The numbers that follow are not calculations or measurements: all are machine-learned estimates of what the specified method would give. Some random noise has been added.

At the ML-estimated DFT-HSE06 level, the pairing energy for neutral defects (positive if bound) for the B(Ga)-Si(As) complex in cubic gallium monoarsenide is about 0.3 eV.
Note that the ML-estimated DFT-HSE06 binding energy of the complex (positive if bound) for neutral pair from neutral constituents for Mo in an interstitial position complexed with an Ag-on-Si substitution in ZrSiO4 (zirconium(IV) silicate) (I41/amd, #141) is 7.8 eV.
Based on ML-estimated DFT-HSE06, the binding energy (positive if they attract) (between neutral defects) for bromine replacing arsenic adjacent to platinum replacing boron in cubic BAs is estimated at 0.99 eV.
ML-estimated DFT-HSE06 predicts the E_bind (neutral defects, positive means attraction) for the Se_O–V_N complex in sinoite (disilicon dinitride oxide) to be about 2.0 eV.
In the case of the iron-vacancy pair (Fe_{Ge}–V_{Ge}) in α-quartz GeO2 (P3121), the binding energy (positive if they attract) (between neutral defects) from ML-estimated DFT-HSE06 is 3.3 eV.
Evaluating the association energy for neutral pair from neutral constituents (positive if bound) for the (Pd_i–Ni_Si) defect complex in 4H-SiC with ML-estimated DFT-HSE06 gives 4.91 eV.
Here the binding energy (positive if they attract) (between neutral defects) for the molybdenum-niobium pair (Moᵢ–Nbᵢ) in cuprite Cu₂O is given by ML-estimated DFT-HSE06 as about 2.18 eV.
The binding energy (positive if they attract) (between neutral defects) obtained with ML-estimated DFT-HSE06 for interstitial F next to interstitial Ta in β-Ga2O3 (C2/m) is 4.2 eV.
For reference, the ML-estimated DFT-HSE06 binding energy E<sub>b</sub> (positive means attraction) for neutral pair from neutral constituents for the Mg–Li complex (Mg<sub>Hf</sub>–Li<sub>i</sub>) in HfZrO<sub>4</sub> (#7, alloy with ordered site occupancy) is 5.3 eV.
Applied to $\mathrm{v_{O}}$–$\mathrm{Mn_{i}}$ in corundum (Al$_{2}$O$_{3}$), ML-estimated DFT-HSE06 gives the pairing energy (positive = bound) for neutral pair from neutral constituents as 3.23 eV.
